Estimates, from a fitted model

# ML-estimated Debye temperature [kelvin]; ML-estimated point of fusion [K]; ML-estimated highest zone-center phonon frequency [THz]; ML-estimated linear thermal expansion coefficient [10⁻⁶ K⁻¹]; ML-estimated polycrystalline bulk modulus [GPa]
Ni4LaSb12 | 271, 1183, 6.77, 12.6, 86
Co3HgN | 332, 1251, 17.8, 12.1, 180
PtIn4 | 191, 771, 5.19, 16.0, 69
Nb0.75Zr0.25 | 229, 2175, 6.33, 8.2, 146
Mn3Ba2P4H2O16 | 400, 1313, 53.3, 13.9, 64
LaPb3P | 140, 992, 6.74, 17.0, 52
Ce7Si3Rh4As3 | 236, 1630, 9.39, 11.5, 81
ZrAlCu2 | 344, 1493, 8.17, 13.5, 125